{"formula": "BeBr2 (beryllium bromide)", "sg": "C2/m", "xc": "ML-r2SCAN+U+rVV10", "electron density of states mass [m_e]": 0.79}